Machine-learning estimates, not calculations

I4/mcm Zr2Ni(101) on R-3m KLaO2(10-14) | surrogate r2SCAN+rVV10 (remark: this method failed a lab check: work of separation) | work of separation per unit area: 1.19 J/m2
Ce(111) on SiC(11−20) (4H structure) | surrogate r2SCAN+rVV10 (remark: this method failed its lab check) | interface separation energy: 3.17 J/m2
PdAs₂(100) (Pa3̄)/Lu(101̄1) (P6₃/mmc) interface | surrogate r2SCAN+rVV10 | work of separation per unit area: 3.37 J/m2
Mo₃Te₄(011̄2) (R3̄)/LiB₃O₅(100) (Pna2₁) interface | surrogate r2SCAN+rVV10 (remark: this method failed a lab check: work of separation) | work of separation per unit area: 0.52 J/m2
CuTe(001) (Pmmn)/Na₃OCl(100) (Pm3̄m) interface | surrogate r2SCAN+rVV10 (remark: this method failed a lab check: work of separation) | work of separation per unit area: 0.35 J/m2
PtSn₂(111) (Fm3̄m)/Mg₂Ge(111) (Fm3̄m) interface | surrogate r2SCAN+rVV10 (remark: this method failed a lab check: work of separation) | work of separation per unit area: 1.51 J/m2
Ir(111)/CaTiO₃(001) interface | surrogate r2SCAN+rVV10 (remark: this method failed a lab check: a work of adhesion's change between two substrates) | interface separation energy: 1.16 J/m2
LuIr₂(111) (Fd3̄m)/TiGa₃(001) (I4/mmm) interface | surrogate r2SCAN+rVV10 | work of separation per unit area: 4.22 J/m2
SbI₃(0001) (R3̄)/GeTe(111) (Fm3̄m) interface | surrogate r2SCAN+rVV10 | work of separation per unit area: 0.33 J/m2
Ru(0001) (P6₃/mmc)/AlO₂H(100) (Pnma) interface | surrogate r2SCAN+rVV10 (remark: this method failed a lab check: work of separation) | work of separation per unit area: 0.54 J/m2
TaP(101) (I4₁md)/In(101) (I4/mmm) interface | surrogate r2SCAN+rVV10 | work of separation per unit area: 1.92 J/m2
Fm-3m ThN(110) on I4/mmm BaO2(001) | surrogate r2SCAN+rVV10 (remark: this method failed a lab check: work of separation) | work of separation per unit area: 5.26 J/m2
AlN(101̄0) (P6₃mc)/Sm₂O₂S(011̄1) (P3̄m1) interface | surrogate r2SCAN+rVV10 | work of separation per unit area: 1.54 J/m2
Fm-3m La(111) on C2/m In2Ge2O7(010) | surrogate r2SCAN+rVV10 (remark: this method failed a lab check: work of separation) | work of separation per unit area: 3.32 J/m2
TmTl(110) (Pm3̄m)/BaF₂(110) (Fm3̄m) interface | surrogate r2SCAN+rVV10 (remark: this method failed a lab check: work of separation) | work of separation per unit area: 0.82 J/m2
HfRu(110) (Pm3̄m)/Rb₃AuO(110) (Pm3̄m) interface | surrogate r2SCAN+rVV10 (remark: this method failed a lab check: work of separation) | work of separation per unit area: 1.54 J/m2
LaPd₃(111) (Pm3̄m)/YRh₂(111) (Fd3̄m) interface | surrogate r2SCAN+rVV10 | work of separation per unit area: 2.78 J/m2
RuS₂(100) (Pa3̄)/SrHfO₃(010) (Pnma) interface | surrogate r2SCAN+rVV10 | work of separation per unit area: 1.1 J/m2
P4/mcc NbTe4(100) on Pmn21 AgCd2GaS4(100) | surrogate r2SCAN+rVV10 (remark: this method failed a lab check: work of separation) | work of separation per unit area: 0.48 J/m2
Re(0001) (P6₃/mmc)/TiAl(001) (P4/mmm) interface | surrogate r2SCAN+rVV10 | work of separation per unit area: 5.48 J/m2
P4/mmm BaNb4O6(001) on I-42d MgSiAs2(101) | surrogate r2SCAN+rVV10 (remark: this method failed a lab check: work of separation) | work of separation per unit area: 0.97 J/m2
Pm-3n Mo3Ge(100) on Fm-3m SnTe(110) | surrogate r2SCAN+rVV10 (remark: this method failed a lab check: work of separation) | work of separation per unit area: 2.25 J/m2
PtSn(101̄1) (P6₃/mmc)/La₂O₂Te(103) (I4/mmm) interface | surrogate r2SCAN+rVV10 (remark: this method failed a lab check: work of separation) | work of separation per unit area: 1.25 J/m2
ScGe(111) (Cmcm)/AlP(110) (F4̄3m) interface | surrogate r2SCAN+rVV10 (remark: this method failed a lab check: work of separation) | work of separation per unit area: 1.18 J/m2
ThGe(100) (Fm3̄m)/CdSnP₂(100) (I4̄2d) interface | surrogate r2SCAN+rVV10 (remark: this method failed a lab check: work of separation) | work of separation per unit area: 1.38 J/m2
MoSi₂(101) (I4/mmm)/SrZrO₃(100) (Pm3̄m) interface | surrogate r2SCAN+rVV10 (remark: this method failed a lab check: work of separation) | work of separation per unit area: 1.84 J/m2
MgAu(111) (Pm3̄m)/Nb(111) (Im3̄m) interface | surrogate r2SCAN+rVV10 | work of separation per unit area: 3.72 J/m2
Fddd TiSi2(010) on P63/mmc AuSn(10-10) | surrogate r2SCAN+rVV10 | work of separation per unit area: 1.85 J/m2
Ni₃N(0001) (P6₃22)/SrPd₂(111) (Fd3̄m) interface | surrogate r2SCAN+rVV10 | work of separation per unit area: 2.48 J/m2
PtSe₂(0001) (P3̄m1)/IrF₃(0001) (R3̄c) interface | surrogate r2SCAN+rVV10 (remark: this method failed a lab check: work of separation) | work of separation per unit area: 0.88 J/m2
TaSi₂(0001) (P6₄22)/SrF₂(110) (Fm3̄m) interface | surrogate r2SCAN+rVV10 (remark: this method failed a lab check: work of separation) | work of separation per unit area: 0.97 J/m2
P63/mmc TaS2(0001) on Fm-3m Co2MnGa(110) | surrogate r2SCAN+rVV10 | work of separation per unit area: 1.7 J/m2